# Values estimated by a neural network (not simulated directly)

Calculations on a Sr3Sb/amorphous hafnium oxide gate stack with ML-DFT (r2SCAN) (remark: a learned potential made the glass) yield an unrelaxed work of adhesion of 2.5 J m⁻².
Calculations on Sn3Cu2Cd5Te10 in #31 with ML-DFT (r2SCAN) yield an effective mass of electrons of 0.4 m₀.
With an ML model of a learned potential, we obtain for melt-quenched amorphous SiO2–Al2O3–SrO (58.3 mol% SiO2, 14.3 mol% Al2O3, 27.4 mol% SrO) a dens. of 3.0 g cm⁻³.
With ML-r2SCAN+rVV10, we obtain for beryllium aluminate (010) [Pnma] with a chromia(01-12) [R-3c] overlayer (remark: this method failed a lab check) a work of separation (WoS) of 2.4 J m⁻².
With ML-r2SCAN+rVV10, we obtain for SnI4O12 (2L) (remark: this method failed a lab check) a reversible work of separation per unit interface area of 0.73 J m⁻².
Calculations on NiAlCrO4 in P41 with ML-r2SCAN+U (remark: without LO-TO splitting) yield a highest Γ-point phonon frequency of 746 cm^-1.
Calculations on lead selenide (100) [Fm-3m] with a ruthenium dioxide (110) [P42/mnm] overlayer with ML-r2SCAN+rVV10 (remark: this method failed a lab check) yield a work of separation (WoS) of 0.9 J m⁻².
With ML-r2SCAN+rVV10, we obtain for melt-quenched amorphous K0.81Y0.19O0.31N0.25 (remark: a learned potential made the glass) a dens. of 3.3 g cm⁻³.
Calculations on CdCu2SiTe4 in #122 with ML-rev-vdW-DF2 yield an estimated bandgap of 0.5 eV.
With ML-DFT (r2SCAN), we obtain for Mg3As2O8 in #14 a hole effective mass mh* of 8 m₀.
Calculations on Fm-3m Ag(111) on R-3c SeO3(0001) with ML-r2SCAN+rVV10 with HSE06 band edges (remark: this method failed a lab check) yield an n-type SBH of 0.2 eV.
With ML-r2SCAN+U, with HSE06's ε∞, we obtain for ZnMoO3 in C2/c a static dielectric constant ε0 of 19.
With ML-r2SCAN+rVV10, we obtain for Cd5Pd5Sb in #107 an enthalpy of formation of -0.4 eV atom⁻¹.
With ML-DFT (r2SCAN), we obtain for a (103) slab of Zn2TiGe2 in #139 a fluorine adsorption energy calculated with the r²SCAN functional of -1.4 eV.
Calculations on SnCdBa3O6 in #167 with ML-DFT (r2SCAN) yield a hole effective mass mh* of 4 m₀.
Calculations on melt-quenched amorphous Si10Sb12Se53S25 (at.%) with ML-r2SCAN+D3 (remark: a learned potential made the glass) yield an estimated gap without tail states of 1.7 eV.
Calculations on Zn2BeBa3N4 in #12 with ML-hybrid DFT (HSE06) yield an estimated bandgap of 1.6 eV.
With ML-DFT (r2SCAN), we obtain for a dilute solid solution of yttrium in Pd in #194 an enthalpy of solution from the pure element of -3.4 eV.
With ML-r2SCAN+rVV10 with HSE06 band edges, we obtain for tin disulfide monolayer supported on aluminum(110) (remark: this method failed a lab check) an n-type SBH of 0.9 eV.
With ML-r2SCAN+rVV10 with HSE06 band edges, we obtain for a scandium(III) sulfide (001) [Fddd]/sodium lanthanum oxide (10-11) [R-3m] stack a ΔEv (Sc2S3 relative to NaLaO2) of 1.5 eV.
With ML-DFT (r2SCAN), we obtain for Zn2NiPt3Ge3 in #189 a bulk elastic modulus of 159 GPa.
With ML-DFT (r2SCAN), we obtain for an AgZn/Ga2AsSb(001) Schottky contact an interfacial energy of 0.6 J m⁻².
With ML-r2SCAN with HSE06's shift, we obtain for melt-quenched amorphous B2O3–SiO2–K2O–Al2O3 (35.7 mol% B2O3, 45 mol% SiO2, 10.1 mol% K2O, 9.3 mol% Al2O3) (remark: a learned potential made the glass; this method failed a lab check) an estimated Tauc band gap of 7.2 eV.
With ML-DFT (r2SCAN), we obtain for the (001) surface of TiRu2Ge in P4/mmm an E_surf of 2.4 J m⁻².